β-Al0.75Ga1.25O3–β-Al0.5In0.25Ga1.25O3 heterointerface, pseudomorphic on β-Al0.5In0.5GaO3(001)
functional: an ML model of a dielectric-dependent hybrid+SOC
remark: this method failed a lab check
conduction-band offset (β-Al0.5In0.25Ga1.25O3 minus β-Al0.75Ga1.25O3): -0.37 eV

PbHf0.75Ti0.25O3–Ba0.5Sr0.5Zr0.75Sn0.25O3 heterointerface, pseudomorphic on Ba0.5Pb0.5SnO3(001)
functional: an ML model of a dielectric-dependent hybrid+SOC
remark: this method failed a lab check
conduction-band offset (Ba0.5Sr0.5Zr0.75Sn0.25O3 minus PbHf0.75Ti0.25O3): 1.49 eV

β-Al0.5In0.5GaO3–β-Al1.25Ga0.75O3 heterointerface, pseudomorphic on β-Ga2O3(001)
functional: an ML model of a dielectric-dependent hybrid+SOC
remark: this method failed a lab check
conduction-band offset (β-Al1.25Ga0.75O3 minus β-Al0.5In0.5GaO3): 1.12 eV

KNbO3–BiYO3 heterointerface, pseudomorphic on BaTiO3(001)
functional: an ML model of a dielectric-dependent hybrid+SOC
remark: this method failed a lab check
conduction-band offset (BiYO3 minus KNbO3): 1.74 eV

La0.5Y0.5ScO3/Ba0.5Ca0.5Hf0.25Sn0.75O3 on PbSnO3(001)
functional: an ML model of a dielectric-dependent hybrid+SOC
remark: this method failed a lab check
conduction-band offset (Ba0.5Ca0.5Hf0.25Sn0.75O3 minus La0.5Y0.5ScO3): -1.86 eV

Sr0.5Pb0.5HfO3/LaAl0.75Y0.25O3 on SrTiO3(001)
functional: an ML model of a dielectric-dependent hybrid+SOC
remark: this method failed a lab check
conduction-band offset (LaAl0.75Y0.25O3 minus Sr0.5Pb0.5HfO3): 1.58 eV

BiScO3–Sr0.5Pb0.5TiO3 heterointerface, pseudomorphic on La0.5Y0.5ScO3(001)
functional: an ML model of a dielectric-dependent hybrid+SOC
remark: this method failed a lab check
conduction-band offset (Sr0.5Pb0.5TiO3 minus BiScO3): -0.77 eV

LaSc0.5Y0.5O3–PbSnO3 heterointerface, pseudomorphic on Ba0.5Pb0.5HfO3(001)
functional: an ML model of a dielectric-dependent hybrid+SOC
remark: this method failed a lab check
conduction-band offset (PbSnO3 minus LaSc0.5Y0.5O3): -2.98 eV

SrSn0.5Ti0.5O3/YInO3 on KTa0.25Nb0.75O3(001)
functional: an ML model of a dielectric-dependent hybrid+SOC
remark: this method failed a lab check
conduction-band offset (YInO3 minus SrSn0.5Ti0.5O3): 0.06 eV

SrSn0.25Ti0.75O3–Sr0.5Pb0.5Sn0.75Ge0.25O3 heterointerface, pseudomorphic on SrTiO3(001)
functional: an ML model of a dielectric-dependent hybrid+SOC
remark: this method failed a lab check
conduction-band offset (Sr0.5Pb0.5Sn0.75Ge0.25O3 minus SrSn0.25Ti0.75O3): -0.22 eV

LaScO3–LaAlO3 heterointerface, pseudomorphic on CaHfO3(001)
functional: an ML model of a dielectric-dependent hybrid+SOC
remark: this method failed a lab check
conduction-band offset (LaAlO3 minus LaScO3): -0.82 eV

Sr0.5Pb0.5HfO3/Ba0.5Sr0.5HfO3 on LSAT(001)
functional: an ML model of a dielectric-dependent hybrid+SOC
remark: this method failed a lab check
conduction-band offset (Ba0.5Sr0.5HfO3 minus Sr0.5Pb0.5HfO3): 0.74 eV